Surrogate-model predictions

1. hexagonal Ta4AlC3 (0001)/orthorhombic LaAsTe (100): estimated r²SCAN+rVV10 (remark: this method failed a lab check: work of separation) work per unit area to separate the interface into two free surfaces 2.26 J m-2
2. TiSi2 (001) [Cmcm]/cubic Ca (111): estimated r²SCAN+rVV10 work per unit area to separate the interface into two free surfaces 1.81 J m-2
3. AlB2-type ThNi2 (0001)/cubic LuRh2 (111): estimated r²SCAN+rVV10 work per unit area to separate the interface into two free surfaces 3.99 J m-2
4. trigonal Ag2F (01-11)/monoclinic TiO (20-1): estimated r²SCAN+rVV10 work per unit area to separate the interface into two free surfaces 2.55 J m-2
5. P42/mnm CrO2(100) on Pnma SrCO3(100): estimated r²SCAN+rVV10 (remark: this method failed a lab check: work of separation) work per unit area to separate the interface into two free surfaces 1.07 J m-2
6. rhombohedral Pd20Te7 (11-20)/WC-type ZrTe (11-20): estimated r²SCAN+rVV10 work per unit area to separate the interface into two free surfaces 2.12 J m-2
7. tetragonal V3B2 (100)/TiSi2 (010) [Fddd]: estimated r²SCAN+rVV10 work per unit area to separate the interface into two free surfaces 4.58 J m-2
8. cubic SrO (100)/cubic ZnAl2O4 (100): estimated r²SCAN+rVV10 work per unit area to separate the interface into two free surfaces 1.48 J m-2
9. orthorhombic Ir2Si (001)/tetragonal CuAlSe2 (110): estimated r²SCAN+rVV10 (remark: this method failed a lab check: work of separation) work per unit area to separate the interface into two free surfaces 1.98 J m-2
10. VN (001)–Zn (0001) interface: estimated r²SCAN+rVV10 (remark: this method has passed no lab check, and failed one on pairs that react) reversible work per unit area to separate the interface into two free surfaces 1.07 J m-2
11. Im-3m V(100) on Pmmn TaNi3(010): estimated r²SCAN+rVV10 work per unit area to separate the interface into two free surfaces 4.89 J m-2
12. tetragonal Ga2AsP (100) [zincblende (110)]/monoclinic Y2Si2O7 (110): estimated r²SCAN+rVV10 work per unit area to separate the interface into two free surfaces 0.7 J m-2